Machine-learning estimates, not calculations

With estimated HSE06 hybrid DFT, we obtain for O-site N neighboring Al-site Ta in alpha-Al2O3 (remark: shallow levels aren't counted) a (1+/2+) thermodynamic transition level above the valence band edge of 1.15 eV.
With ML-HSE06 hybrid DFT, we obtain for Hf-site Ta neighboring Hf-site Ti in baddeleyite-type HfO2 (remark: shallow levels aren't counted) a (0/1+) thermodynamic transition level above the valence band edge of 3.48 eV.
Calculations on B-site Al neighboring B-site Sb in h-BN with ML-predicted HSE06 hybrid DFT (remark: shallow levels aren't counted) yield a (1-/0) thermodynamic transition level above the valence band edge of 4.69 eV.
With surrogate HSE06 hybrid DFT, we obtain for Al-site Ga neighboring N-site I in aluminum nitride AlN (remark: shallow levels aren't counted) a (0/2+) thermodynamic transition level above the valence band edge of 4.26 eV.
With surrogate HSE06 hybrid DFT, we obtain for a vacancy on the O sublattice neighboring interstitial C in ceria (CeO2) (remark: shallow levels aren't counted) a (0/2+) thermodynamic transition level above the valence band edge of 2.63 eV.
With ML-HSE06 hybrid DFT, we obtain for substitutional Te neighboring interstitial Cl in Ge (remark: shallow levels aren't counted) a (2+/3+) thermodynamic transition level above the valence band edge of 0.07 eV.
Calculations on Ti-site Al neighboring interstitial Co in tetragonal TiSrO3 with surrogate HSE06 hybrid DFT (remark: shallow levels aren't counted) yield a (0/1+) thermodynamic transition level above the valence band edge of 2.24 eV.
Calculations on P on Si's site next to interstitial Fe in α-quartz SiO2 (space group P3221) with ML-predicted HSE06 hybrid DFT (remark: shallow levels aren't counted) yield a (0/1+) thermodynamic transition level above the valence band edge of 5.47 eV.
With ML-predicted HSE06 hybrid DFT, we obtain for Ga-site Na neighboring a vacancy on the Ga sublattice in gallium arsenide GaAs (remark: shallow levels aren't counted) a (4-/3-) thermodynamic transition level above the valence band edge of 1.15 eV.
Calculations on Ge-site La neighboring Ge-site Mg in rutile GeO2 with surrogate HSE06 hybrid DFT (remark: shallow levels aren't counted) yield a (2-/1-) thermodynamic transition level above the valence band edge of 1.83 eV.
With estimated HSE06 hybrid DFT, we obtain for W-site Mo neighboring W-site Sn in 2H-WS2 (remark: shallow levels aren't counted) a (2-/1-) thermodynamic transition level above the valence band edge of 0.6 eV.
With ML-estimated HSE06 hybrid DFT, we obtain for interstitial K neighboring interstitial N in magnesium oxide MgO (remark: shallow levels aren't counted) a (2+/3+) thermodynamic transition level above the valence band edge of 0.67 eV.
With ML-predicted HSE06 hybrid DFT, we obtain for Be on Si's site next to interstitial Fe in diamond cubic Si (space group Fd-3m) (remark: shallow levels aren't counted) a (1-/0) thermodynamic transition level above the valence band edge of 0.36 eV.
With ML-predicted HSE06 hybrid DFT, we obtain for Zn-site Ta neighboring interstitial Cr in zinc-blende ZnS (remark: shallow levels aren't counted) a (1+/2+) thermodynamic transition level above the valence band edge of 1.53 eV.
Calculations on Ga-site Ba neighboring Ga-site Cd in monoclinic Ga2O3 with surrogate HSE06 hybrid DFT (remark: shallow levels aren't counted) yield a (1-/0) thermodynamic transition level above the valence band edge of 1.37 eV.
Calculations on Si-site Sc neighboring Si-site Se in 4H-SiC (space group P6_3mc) with ML-HSE06 hybrid DFT (remark: shallow levels aren't counted) yield a (0/1+) thermodynamic transition level above the valence band edge of 2.31 eV.
With ML-HSE06 hybrid DFT, we obtain for Al on In's site next to Li on In's site in zinc-blende InP (space group F-43m) (remark: shallow levels aren't counted) a (1-/0) thermodynamic transition level above the valence band edge of 0.17 eV.
Calculations on Hf-site Ge neighboring Hf-site Na in monoclinic hafnium zirconium oxide HfZrO4 (space group Pc) (an ordered alloy) with surrogate HSE06 hybrid DFT (remark: shallow levels aren't counted) yield a (1-/0) thermodynamic transition level above the valence band edge of 1.01 eV.
Calculations on O-site F neighboring interstitial Cr in hexagonal La2O3 with ML-estimated HSE06 hybrid DFT (remark: shallow levels aren't counted) yield a (4+/5+) thermodynamic transition level above the valence band edge of 1.22 eV.
With surrogate HSE06 hybrid DFT, we obtain for Zr-site B neighboring Zr-site Hf in monoclinic ZrO2 (remark: shallow levels aren't counted) a (3-/2-) thermodynamic transition level above the valence band edge of 5.18 eV.
Calculations on Si on La's site next to interstitial N in rhombohedral LaAlO3 (space group R-3c) with estimated HSE06 hybrid DFT (remark: shallow levels aren't counted) yield a (3+/4+) thermodynamic transition level above the valence band edge of 0.99 eV.